Estimated by a model fitted to DFT

ML-estimated r²SCAN+rVV10 run on cubic Cs₂SnCl₆(111) on cubic Cs₂PbCl₆(111) finished: work of separation = 0.32 J m-2
ML-estimated r²SCAN+rVV10 run on cubic TmMg(110) on hexagonal BN(0001) (remark: this method failed a lab check: work of separation) finished: work of separation = 0.54 J m-2
ML-estimated r²SCAN+rVV10 run on fcc Co(111) on c-BN(111)A (remark: this method failed a lab check: work of separation) finished: work of separation = 3.77 J m-2
ML-estimated r²SCAN+rVV10 run on CoAl(110) on CaMoO4(001) (scheelite structure) (remark: this method failed a lab check: a work of adhesion's change between two substrates) finished: work of separation = 1.06 J m-2